Output of a DFT surrogate for materials that may not exist (not simulated directly).

ML-DFT (r2SCAN) predicts that V4MgAu3 [C2] has a solar-weighted absorptance of an optically thick sample of 42.9 %. ML-r²SCAN+rVV10 shifted to the HSE06 gap predicts that Rb3InS3 [P2_1/c] has a refractive index at 589 nm of 2.00.